Rough figures, taken from calculations and perturbed at random

Calculations on the (Ge(Zr)–O(i)) defect complex in monoclinic zirconium oxide with approximate HSE06 yield an association energy (positive means attraction) for (Ge(Zr)-O(i))^× formed from Ge(Zr)^× + O(i)^× of 0.55 eV.
With approximate HSE06, we obtain for the (Sc(Hf)–Ti(Hf)) defect complex in ordered Hf0.5Zr0.5O2 in Pc (ordered arrangement of the alloy atoms) an association energy (positive means attraction) for (Sc(Hf)-Ti(Hf))′′ formed from Sc(Hf)′ + Ti(Hf)′ of -0.31 eV.
With approximate HSE06, we obtain for the (Li(Ga)–H(i)) defect complex in gallium(III) nitride (GaN) an association energy (positive means attraction) for (Li(Ga)-H(i))^× formed from Li(Ga)′ + H(i)^• of 2.03 eV.
With approximate HSE06, we obtain for the (N(O)–H(i)) defect complex in sapphire (aluminium oxide) an association energy (positive means attraction) for E_F at the CBM of -0.15 eV.